Machine-learning estimates, not calculations

{"formula": "zincblende ZnS", "case": "Li diffusing interstitially, 1+ charge state", "xc": "estimated HSE", "migration barrier [eV]": 0.58}